Task: estimate the ML-r²SCAN result for amorphous In35Si33Ga23Al9 oxide (remark: a learned potential made the glass).
Answer: static dielectric constant 9.6

Q: What does ML-r²SCAN give for amorphous Al₃₀.₃Ti₈.₁O₆₁.₆ (remark: a learned potential made the glass)?
A: The static dielectric constant is 11.7.

Q: What does ML-r²SCAN give for amorphous Pb64K36 oxynitride with 5% N (remark: a learned potential made the glass)?
A: The static dielectric constant is 14.8.

Q: What does ML-r²SCAN give for amorphous Si53Sr38W9 oxynitride with 20% N (remark: a learned potential made the glass)?
A: The static dielectric constant is 9.5.

Q: What does ML-r²SCAN give for amorphous Hf79Ge21 oxynitride with 50% N (remark: a learned potential made the glass)?
A: The static dielectric constant is 21.9.

Task: estimate the ML-r²SCAN result for amorphous Mg–Y–O–N (38.2 at.% Mg, 12.7 at.% Y, 32.4 at.% O and 16.7 at.% N) (remark: a learned potential made the glass).
Answer: static dielectric constant 14.3

Q: What does ML-r²SCAN give for amorphous InSiAsSb (atomic ratio In:Si:As:Sb = 15:22:4:59) (remark: a learned potential made the glass)?
A: The static dielectric constant is 28.4.

Task: estimate the ML-r²SCAN result for amorphous B–Ba–Sc–O–N (18 at.% B, 13.2 at.% Ba, 12.7 at.% Sc, 50 at.% O and 6.2 at.% N) (remark: a learned potential made the glass).
Answer: static dielectric constant 12.0

Task: estimate the ML-r²SCAN result for amorphous Sn42Al31In16Hf11 oxide (remark: a learned potential made the glass).
Answer: static dielectric constant 13.7

Task: estimate the ML-r²SCAN result for amorphous Ta18Al46Zr36 (remark: a learned potential made the glass).
Answer: static dielectric constant 17.5

Task: estimate the ML-r²SCAN result for amorphous Si39Al35Ca26 oxide (remark: a learned potential made the glass).
Answer: static dielectric constant 7.50

Q: What does ML-r²SCAN give for amorphous Sr31Hf29Al23Si17 oxynitride with 22% N (remark: a learned potential made the glass)?
A: The static dielectric constant is 12.6.

Task: estimate the ML-r²SCAN result for amorphous SiCS (atomic ratio Si:C:S = 88:7:5, 2.272 g/cm3) (remark: a learned potential made the glass).
Answer: static dielectric constant 16.6

Q: What does ML-r²SCAN give for amorphous As66W25In9 oxide (remark: a learned potential made the glass)?
A: The static dielectric constant is 9.7.

Task: estimate the ML-r²SCAN result for amorphous Si62H28O10 at 1.896 g/cm³ (remark: a learned potential made the glass).
Answer: static dielectric constant 9.1

Task: estimate the ML-r²SCAN result for amorphous Nb–B–O (18 at.% Nb, 14.8 at.% B and 67.2 at.% O) (remark: a learned potential made the glass).
Answer: static dielectric constant 13.1

Task: estimate the ML-r²SCAN result for amorphous Ti63Zn29Ba8 oxide (remark: a learned potential made the glass).
Answer: static dielectric constant 24.1

Q: What does ML-r²SCAN give for amorphous Al–Si–Nb–Zr–O–N (13.7 at.% Al, 13.3 at.% Si, 5.2 at.% Nb, 4.8 at.% Zr, 49.1 at.% O and 13.8 at.% N) (remark: a learned potential made the glass)?
A: The static dielectric constant is 10.6.

Task: estimate the ML-r²SCAN result for amorphous Mo₃C₂ (2.435 g/cm3) (remark: a learned potential made the glass).
Answer: static dielectric constant 16.4

Q: What does ML-r²SCAN give for amorphous Si₁₃.₃Ti₁₀.₇Sn₉.₃O₆₆.₇ (remark: a learned potential made the glass)?
A: The static dielectric constant is 10.2.

Task: estimate the ML-r²SCAN result for amorphous Ta58Mg42 oxide (remark: a learned potential made the glass).
Answer: static dielectric constant 15.7

Q: What does ML-r²SCAN give for amorphous Ca35Hf27Al23Ti15 oxide (remark: a learned potential made the glass)?
A: The static dielectric constant is 14.9.

Q: What does ML-r²SCAN give for amorphous Ba51Al49 oxynitride with 19% N (remark: a learned potential made the glass)?
A: The static dielectric constant is 14.0.

Q: What does ML-r²SCAN give for amorphous Ta–Ga–Ti–O (14.3 at.% Ta, 14 at.% Ga, 5 at.% Ti and 66.7 at.% O) (remark: a learned potential made the glass)?
A: The static dielectric constant is 15.3.

Q: What does ML-r²SCAN give for amorphous Ca73Ge15Al12 oxide (remark: a learned potential made the glass)?
A: The static dielectric constant is 12.2.

Q: What does ML-r²SCAN give for amorphous Ge6Sb7Se41S46 (remark: a learned potential made the glass)?
A: The static dielectric constant is 8.0.

Q: What does ML-r²SCAN give for amorphous SiN:H (54 at.% Si, 12 at.% N and 34 at.% H, 2.247 g/cm3) (remark: a learned potential made the glass)?
A: The static dielectric constant is 11.8.

Task: estimate the ML-r²SCAN result for amorphous Hf–Al–O–N (22.9 at.% Hf, 15.3 at.% Al, 48.2 at.% O and 13.6 at.% N) (remark: a learned potential made the glass).
Answer: static dielectric constant 16.9

Q: What does ML-r²SCAN give for amorphous BaSeS (atomic ratio Ba:Se:S = 6:72:22) (remark: a learned potential made the glass)?
A: The static dielectric constant is 8.6.

Task: estimate the ML-r²SCAN result for amorphous Ca59Nb41 oxide (remark: a learned potential made the glass).
Answer: static dielectric constant 16.5

Task: estimate the ML-r²SCAN result for amorphous Mg–B–P–O (18 at.% Mg, 13.2 at.% B, 8.8 at.% P and 59.9 at.% O) (remark: a learned potential made the glass).
Answer: static dielectric constant 6.27

Task: estimate the ML-r²SCAN result for amorphous GeSiTeSe (atomic ratio Ge:Si:Te:Se = 44:9:39:8) (remark: a learned potential made the glass).
Answer: static dielectric constant 22.9